According to ML-r2SCAN+rVV10, Fe (110) bonded to Nb-terminated Nb₂AlC (0001) (remark: this method failed a lab check) has an ideal work of separation of 5.06 J m⁻².

At the ML-r2SCAN level, B₆Zr₅ (P3̄m1, trigonal) shows a bulk modulus K of 182 GPa.

According to ML-r2SCAN+rVV10, the (151) surface of Si2Te2S (Cmc21) has a specific surface energy of 0.29 J m⁻².

At the ML-r2SCAN level, Hf2Ti2NiIrS8 (C2/m) shows an E_form of -1.37 eV per atom.

At the ML-r2SCAN level, WBi2 (C2/m) shows an intrinsic resistivity at 300 K of 87 μΩ cm.

According to ML-r2SCAN, fluorine in copper at 850 K has a free energy of solute segregation to grain boundaries of -0.90 eV.

According to ML-r2SCAN, the C₃Ge₂Mo₂ (101̄0) surface (P6₃/mmc, hexagonal) has a vacuum work function of 4.61 eV.

At the ML-r2SCAN+rVV10 with HSE06 band edges level, Bi (0001) bonded to MgAl₂O₄ (001) shows a Schottky barrier to the conduction band of 3.47 eV.

According to ML-r2SCAN, CaH₆LaNa (P3, trigonal) has an electron effective mass of 1.19 m_e.

At the ML-HSE06 + spin-orbit coupling level, the junction between In₀.₃₁₂₅Al₀.₅₆₂₅Ga₀.₁₂₅As and Cd₀.₃₇₅Mg₀.₆₂₅S₀.₆₂₅Se₀.₁₂₅Te₀.₂₅ on a (001) InP substrate (remark: this method failed a lab check) shows a band offset VBM(In₀.₃₁₂₅Al₀.₅₆₂₅Ga₀.₁₂₅As) − VBM(Cd₀.₃₇₅Mg₀.₆₂₅S₀.₆₂₅Se₀.₁₂₅Te₀.₂₅) of 0.79 eV.

According to ML-r2SCAN, titanium(IV) nitride (I4̄3d, cubic) (remark: without LO-TO splitting) has a highest Γ-point phonon frequency of 736 cm^-1.

According to ML-r2SCAN+rVV10, C2/m AlWO4(20-1) on R-3m Y2C(0001) (remark: this method failed a lab check) has an ideal work of separation of 3.07 J m⁻².

According to ML-r2SCAN+rVV10 with HSE06 band edges, Zn vacancy in ZnScAlS4 (Imma) (in the growth that favours it most) (remark: further charges may be stable) has a defect formation energy at mid-gap of 1.46 eV.

According to ML-HSE06, the (010) surface of YWN3 (C2/c) (from the bulk band edges) has an ionization potential of 6.68 eV.

At the ML-r2SCAN with HSE06 band edges level, AlP (001) contacted by Nb₅Si₃ (remark: this method failed a lab check) shows a Schottky barrier to the conduction band of 0.59 eV.

At the ML-HSE06 level, beryllium sulfide (Pnma, orthorhombic) shows a predicted band gap of 4.18 eV.

At the ML-r2SCAN+rVV10 level, the HfTe₂/1L-GeSe contact shows a work per unit area to rigidly separate the interface of 0.31 J m⁻².

According to ML-HSE06 on a learned potential's paths, potassium vacancy hopping in Cl₂CsKO₈ (P2₁/m, monoclinic) (ion charge: 3, path: the easiest) has a migration energy of 0.74 eV.

According to ML-r2SCAN with HSE06 band edges, 3C-SiC (110) contacted by YGa₂ (remark: this method failed a lab check) has a Schottky barrier to the conduction band of 0.73 eV.

At the ML-r2SCAN and r2SCAN+rVV10 level, C₁₅H₁₃N₃O₂ (P1̄, triclinic) shows a static relative permittivity of 4.12.

At the ML-HSE06 + spin-orbit coupling level, the junction between InGaSb (In content 50%) and In₀.₅₆₂₅Al₀.₃₁₂₅Ga₀.₁₂₅As₀.₈₇₅Sb₀.₁₂₅ on a (001) GaSb substrate (remark: this method failed a lab check) shows a band offset VBM(In₀.₅Ga₀.₅Sb) − VBM(In₀.₅₆₂₅Al₀.₃₁₂₅Ga₀.₁₂₅As₀.₈₇₅Sb₀.₁₂₅) of 0.67 eV.

At the ML-r2SCAN level, Co4NiSb3Rh4 (P-3m1) (remark: without LO-TO splitting) shows a highest Γ-point phonon frequency of 244 cm^-1.

At the ML-HSE06 level, Rb2KMn2Cl7 (I4/mmm) shows a predicted band gap of 5.37 eV.

At the ML-r2SCAN+rVV10 level, cubic LaCd (110) with a fcc Pt (111) overlayer (remark: this method failed a lab check) shows an ideal work of separation of 3.97 J m⁻².

At the ML-r2SCAN level, Pr2ZnGe4 (Pnma) shows a Drude plasma energy ħΩ_p of 2.34 eV.

At the ML-r2SCAN level, Fe₃In₃Pd₁₂SbSr₃ (P6̄m2, hexagonal) shows an E_form of -0.47 eV per atom.

According to ML-r2SCAN, the Al₂Co₃Fe (113) surface (P4/mmm, tetragonal) has a vacuum work function of 4.47 eV.

At the ML-r2SCAN+rVV10 level, the graphite/1L-GaSe contact shows a work per unit area to rigidly separate the interface of 0.28 J m⁻².

At the ML-HSE06 + spin-orbit coupling level, Al0.75Ga0.25As0.4375Sb0.5625/GaAs0.5625P0.4375 on InP(001) (remark: this method failed a lab check) shows a band offset CBM(GaAs₀.₅₆₂₅P₀.₄₃₇₅) − CBM(Al₀.₇₅Ga₀.₂₅As₀.₄₃₇₅Sb₀.₅₆₂₅) of -0.54 eV.

According to ML-r2SCAN+rVV10, glassy Si₀.₉₄Y₀.₀₆O₁.₆₁N₀.₂₄ (remark: a learned potential made the glass) has a Young's modulus E of 86 GPa.

At the ML-r2SCAN level, Ir₂Sc₃Si₄ (Pnma, orthorhombic) shows an E_form of -1.05 eV per atom.

According to an ML model of a dielectric-dependent hybrid + spin-orbit coupling, the junction between NaTa₀.₂₅Sb₀.₇₅O₃ and La₀.₅Bi₀.₅ScO₃ on a (001) KTaO₃ substrate (remark: this method failed a lab check) has a band offset VBM(NaTa₀.₂₅Sb₀.₇₅O₃) − VBM(La₀.₅Bi₀.₅ScO₃) of -1.37 eV.